Estimated by a model fitted to DFT

TaB (010)/SrSn (010)
functional: estimated r²SCAN+rVV10
work of separation W_sep: 1.8 J/m2

PrB6 (111)/WC (10-11)
functional: estimated r²SCAN+rVV10
work of separation W_sep: 3.1 J/m2